Neural-network predictions for materials that may not exist (not first-principles results).

Crystal & Symmetry & System & Method & IP [eV] \\
\hline
cubic Cd$_4$Al$_6$O$_{12}$Te & #217 & (100) surface, from the bulk band edges & ML-DFT (r2SCAN) & 7.8 \\